Estimates, from a fitted model

The ML-estimated band gap associated with N0.0576C0.0384Ge0.882Al0.022 is 1.37 eV.
The ML-estimated band gap of La0.4Lu1.6O3 is 5.77 electron volts (room temperature).
Pbca CsAsO2 (room temperature) — ML-estimated bandgap: 4.72 eV
Co4Cr2O9 has an ML-estimated band gap of 0.11 electron volts at room temperature.
- Ag2CdSiSe4: ML-estimated energy gap ~ 2.00 eV
It is well established that the ML-estimated bandgap of LiTa3(ScO3)4 is 1.63 eV.
The ML-estimated band gap of Yb6ZnSnS11 takes the value 1.97 eV.
The ML-estimated fundamental band gap of TbSiAgS4 is 2.73 eV (room temperature).
Sample: Fd-3m Tm2MgO4. Known ML-estimated bandgap: 6.3 electron volts.
RuIn0.98Tl0.02O features an ML-estimated band gap of 0.55 electronvolts.
We take the ML-estimated fundamental gap of Hg0.25Sr0.75CrO4 to be 3.74 electronvolts.